Learned estimates of DFT results for known or invented materials

formula, space group, system, functional, diffusion barrier [eV]
Mg3Sn3GeO11, "P2_1, monoclinic", "vacancy-mediated Mg self-diffusion, ion charge: 2, path: the easiest", ML-r2SCAN on a learned potential's paths, 2.0
RbGaC9Te2, "P2_1/c, monoclinic", "vacancy-mediated Ga self-diffusion, path: the easiest", ML-r2SCAN on a learned potential's paths, 1.3